Task: estimate the ML-r2SCAN with hybrid band edges result for GaSb covered by a-Ta0.8Mg0.2O2.2 (remark: a learned potential made the glass; this method failed a lab check).
Answer: conduction band offset Ec(Ta0.8Mg0.2O2.2) − Ec(GaSb) 1.52 eV

Q: What does ML-r2SCAN+U+rVV10 give for Mn4(C2O4)(TeO4)2·2H2O in P21/c, monoclinic?
A: The estimated Eg is 2.82 eV.

Q: What does ML-hybrid DFT (HSE06) give for a Ti_La center in La2Cu2O2TeS in P4mm, tetragonal (remark: further charges may be stable)?
A: The (0/+) CTL above the VBM is 0.82 eV.

Q: What does ML-DFT (r2SCAN) give for Ti4SiPN2 in P-6m2, hexagonal?
A: The formation energy from the elements is -1.44 eV per atom.